Q: What does ML-r2SCAN meta-GGA give for Y5AgAu4 [P-42m]?
A: The spectral reflectance R(λ) at 650 nm is 58.3 %.